# Learned estimates of DFT results for known or invented materials

compound	symmetry	theory	birefringence at long wavelengths
Cs4OsO4	I4/m	ML-r2SCAN+rVV10 shifted to the HSE06 gap	0.160
Ba₂CdSi₂O₇	P4̄2₁m, #113	ML-r2SCAN shifted to the HSE06 gap	0.0123
Li₂ScGdO₄	P3̄m1, #164	ML-r2SCAN shifted to the HSE06 gap	0.090
Cu₃HfO₄	C2/m, #12	ML-r2SCAN+U shifted to the HSE06 gap	0.29
C₄H₇AsO₂S₂	Fdd2, #43	ML-r2SCAN+rVV10 shifted to the HSE06 gap	0.116
B₅H₈LiNO₄	P1̄, #2	ML-r2SCAN+rVV10 shifted to the HSE06 gap	0.082
K₂CoWO₂(AsO₄)₂	P4₁2₁2, #92	ML-r2SCAN+U shifted to the HSE06 gap	0.034
Sn8TeSe6S	Pmn21	ML-r2SCAN+rVV10 shifted to the HSE06 gap	0.36
Na₂CeN₃	C2/m, #12	ML-r2SCAN shifted to the HSE06 gap+SOC	0.77
Gd₃UBr₂Cl₂O₄	I4₁/amd, #141	ML-r2SCAN+U+rVV10 shifted to the HSE06 gap	0.079
KSnSe₃	P1̄, #2	ML-r2SCAN+rVV10 shifted to the HSE06 gap	0.37
NdSe₂	P2₁/c, #14	ML-r2SCAN shifted to the HSE06 gap	0.71
Ti2InSiO6	C2/m	ML-r2SCAN+U shifted to the HSE06 gap	0.37
CsCd₃Cl₇	C2/m, #12	ML-r2SCAN+rVV10 shifted to the HSE06 gap	0.0205
Cs₃SnF₅	Ibam, #72	ML-r2SCAN shifted to the HSE06 gap	0.029
FrNaFe₂Br₈	C2/m, #12	ML-r2SCAN+U+rVV10 shifted to the HSE06 gap	0.0270
P14H24Br3CoN4	P-1	ML-r2SCAN+rVV10 shifted to the HSE06 gap	0.122
Rb₂CuBr₂Cl₂	Fmmm, #69	ML-r2SCAN+rVV10 shifted to the HSE06 gap	0.177
Rb2PdPt2S4	Fmmm	ML-r2SCAN+rVV10 shifted to the HSE06 gap	0.192
K₃ScTa₂GaS₁₄	Ama2, #40	ML-r2SCAN+rVV10 shifted to the HSE06 gap	0.199
SmPTeS	Pbca, #61	ML-r2SCAN shifted to the HSE06 gap	0.29
La5AuS8	P6322	ML-r2SCAN shifted to the HSE06 gap	0.039
K₂LiGaBi₂	Ibam, #72	ML-r2SCAN+rVV10 shifted to the HSE06 gap	0.45
TlSbP₂S₆	P2₁, #4	ML-r2SCAN shifted to the HSE06 gap	0.156
FrCr₂NiH₃F₈	Pm, #6	ML-r2SCAN+U shifted to the HSE06 gap	0.0264
Cs₂ZrI₂Cl₃F	P1̄, #2	ML-r2SCAN+rVV10 shifted to the HSE06 gap	0.162
RbScGeCl₆	P312, #149	ML-r2SCAN+rVV10 shifted to the HSE06 gap	0.081
Cs₂MoC₃	P1̄, #2	ML-r2SCAN+rVV10 shifted to the HSE06 gap	1.07
ErAgTe₂	P4̄2₁m, #113	ML-r2SCAN+rVV10 shifted to the HSE06 gap	0.093
C₃₂H₃₂Br₂N₄Pd	P1̄, #2	ML-r2SCAN+rVV10 shifted to the HSE06 gap	0.248
KCr(SeO₄)₂	P3̄, #147	ML-r2SCAN+U shifted to the HSE06 gap	0.0145
GeGa₂SnS₆	C2/c, #15	ML-r2SCAN+rVV10 shifted to the HSE06 gap	0.168